Estimated by a model fitted to DFT

Calculations on cubic RbCaF₃(100) covered by cubic ZrRh₃(100) with ML-estimated r²SCAN+rVV10 (remark: this method failed a lab check: work of separation) yield an interfacial work of separation of 0.92 J/m2. With ML-estimated r²SCAN+rVV10, we obtain for R-3m SrSn2As2(0001) on Fm-3m TiC(100) an interfacial work of separation of 0.74 J/m2. With ML-estimated r²SCAN+rVV10, we obtain for scheelite-type CaZnF₄(101) covered by L10 NbIr(101) (remark: this method failed a lab check: work of separation) an interfacial work of separation of 1.84 J/m2. Calculations on AlB2-type YSi₂(11-20) covered by trigonal Ta₂C(10-10) with ML-estimated r²SCAN+rVV10 yield an interfacial work of separation of 3.73 J/m2. Calculations on tetragonal Nb₄N₅(100) covered by cubic La(100) with ML-estimated r²SCAN+rVV10 yield an interfacial work of separation of 3.3 J/m2. Calculations on B1 KI(100) covered by hexagonal MoSe₂(0001) with ML-estimated r²SCAN+rVV10 yield an interfacial work of separation of 0.24 J/m2. Calculations on the Pt(001)/shcherbinaite-structured V₂O₅(001) interface with ML-estimated r²SCAN+rVV10 (remark: this method failed a lab check: a work of adhesion's change between two substrates) yield an interfacial work of separation of 0.81 J/m2. Calculations on perovskite KMgH₃(110) covered by orthorhombic LaGaO₃(100) with ML-estimated r²SCAN+rVV10 yield an interfacial work of separation of 2.13 J/m2. With ML-estimated r²SCAN+rVV10, we obtain for P63/mmc NbSe2(0001) on F-43m InP(100) (remark: this method failed a lab check: work of separation) an interfacial work of separation of 0.48 J/m2. Calculations on face-centered cubic Ag(111) covered by hexagonal MnSb(10-10) with ML-estimated r²SCAN+rVV10 yield an interfacial work of separation of 1.38 J/m2. With ML-estimated r²SCAN+rVV10, we obtain for tetragonal ZrH₂(101) covered by orthorhombic Nb₂B₃(111) an interfacial work of separation of 2.67 J/m2. Calculations on α-Al(111) covered by bcc Cs(111) with ML-estimated r²SCAN+rVV10 yield an interfacial work of separation of 0.58 J/m2. With ML-estimated r²SCAN+rVV10, we obtain for fcc Pt(100) covered by cubic NbC(100) an interfacial work of separation of 3.42 J/m2. Calculations on cubic ZnAl₂O₄(111) covered by rhombohedral Sb(0001) with ML-estimated r²SCAN+rVV10 (remark: this method failed a lab check: work of separation) yield an interfacial work of separation of 1.17 J/m2. With ML-estimated r²SCAN+rVV10, we obtain for Fm-3m Al(111) on R-3c AlF3(10-14) (remark: this method failed a lab check: work of separation) an interfacial work of separation of 0.34 J/m2. With ML-estimated r²SCAN+rVV10, we obtain for hexagonal Ti₂GaC(0001) covered by A15 Cr₃Si(111) an interfacial work of separation of 5.1 J/m2. With ML-estimated r²SCAN+rVV10, we obtain for P4/mbm V3B2(100) on I4/mmm Sr2TiO4(110) (remark: this method failed a lab check: work of separation) an interfacial work of separation of 2.12 J/m2. With ML-estimated r²SCAN+rVV10, we obtain for hexagonal CrSb(10-10) covered by cubic BaNbO₃(110) an interfacial work of separation of 1.41 J/m2. With ML-estimated r²SCAN+rVV10, we obtain for orthorhombic Sr₃As₄(010) covered by monoclinic ZrTe₃(10-1) (remark: this method failed a lab check: work of separation) an interfacial work of separation of 0.78 J/m2. With ML-estimated r²SCAN+rVV10, we obtain for R-3m CdCl2(0001) on F-43m GaN(111)B an interfacial work of separation of 0.33 J/m2. Calculations on hexagonal Cd(0001) covered by tetragonal TiAl₃(001) with ML-estimated r²SCAN+rVV10 yield an interfacial work of separation of 2.06 J/m2. With ML-estimated r²SCAN+rVV10, we obtain for the Ir(111)/fluorite-structured NiSi₂(111) interface (remark: this method has passed no lab check, and failed one on pairs that react) an interfacial work of separation of 4.25 J/m2. With ML-estimated r²SCAN+rVV10, we obtain for Pm-3m HfRu(100) on Pm-3m Ti3AlN(110) an interfacial work of separation of 5.3 J/m2. Calculations on tetragonal Sr₂TiO₄(001) covered by cubic Ca(100) with ML-estimated r²SCAN+rVV10 (remark: this method failed a lab check: work of separation) yield an interfacial work of separation of 1.37 J/m2.